Output of a DFT surrogate for real and hypothetical materials (not calculations):

Within ML-r²SCAN, Y8Pd3Pt (P4/mmm, tetragonal) is found to have a Drude plasma frequency of 3.21 eV.